Predictions of a model fitted to DFT (not first-principles results).

| Crystal | Theory | Remark | Electron barrier [eV] |
|---|---|---|---|
| Al0.7Nb0.3O1.8/InAs stack | ML-r2SCAN with hybrid band edges | a learned potential made the glass; this method failed a lab check | 2.8 |
| La0.8Ga0.2O1.6/GaN stack | ML-r2SCAN with hybrid band edges | a learned potential made the glass; this method failed a lab check | 1.7 |